# Properties predicted by machine learning for materials that may not exist

ML-r2SCAN+rVV10 with HSE06 band edges predicts that F4̄3m CdS (100) on top of I4̄2m Cu₂ZnGeS₄ (001) has a valence band step from the substrate to the film of -0.43 eV.
ML-HSE06 gives the (3 1 0) face of ZnV<sub>2</sub>O<sub>6</sub> (zinc metavanadate) (C2/m, #12) (from the bulk band edges) a VBM depth below vacuum of 9.06 eV.
ML-HSE06 predicts that K₃UF₇ (I4₁/a, No. 88) has an ε<sub>inf</sub> of 2.10.
ML-r2SCAN+rVV10 predicts that the (107) surface of Ta2Nb5 (I4/mmm) has a surface energy γ of 2.72 J m⁻².
ML-r2SCAN+rVV10 predicts that a-Ta<sub>0.79</sub>Mg<sub>0.21</sub>O<sub>2.19</sub> (remark: a learned potential made the glass) has a Young's modulus (Y) of 98 GPa.
ML-r2SCAN predicts that Cu<sub>3</sub>Zn<sub>2</sub>O<sub>5</sub> (P2/m, #10) (absolute temperature 300 K) has a κ<sub>L</sub> (isotopically pure) of 9.4 W/m·K.
ML-r2SCAN with hybrid band edges gives amorphous Sn0.6Al0.4O1.8 on GaN (remark: a learned potential made the glass; this method failed a lab check) a ΔE<sub>c</sub> (barrier for electrons) of -0.41 eV.
ML-r2SCAN+rVV10 predicts that the CoSi<sub>2</sub>(111)–MoTe<sub>2</sub> monolayer interface has a work of separation without relaxation of 0.42 J m⁻².
ML-PBEsol gives the (0001) surface of ScHfSn (P63/mmc) a surface energy γ of 1.48 J m⁻².
ML-r2SCAN predicts that the Ge_Pd–Pd_Ge double antisite in LaPdGe (I4<sub>1</sub>md, #109) (charge: 0) has an antisite pair formation energy (nearby sites) of 0.70 eV.
ML-HSE06 gives a Ba-for-K substitution in KNa<sub>2</sub>BO<sub>3</sub> (Pmmn, #59) (remark: further charges may be stable) a charge-state transition level (1+/0) referenced to the VBM of 4.59 eV.
ML-r2SCAN+rVV10 predicts that NiAl(111)/SnF<sub>4</sub>(001) (remark: this method failed a lab check) has an interfacial work of separation of 1.36 J m⁻².